Estimates for ideal, clean interfaces

## HfIr3(111)/Zr(0001)
ML-r2SCAN+rVV10 results
work of separation: 5.31 J/m²

## TiIr3(110)/AlB2-type YSi2(10-11)
ML-r2SCAN+rVV10 results
work of separation: 4.69 J/m²